Surrogate-model predictions (not calculations).

When a neutral F vacancy in CsFeF4 (P4/nmm) (F-rich) is calculated with ML-r2SCAN+U, the formation energy is 4.10 eV.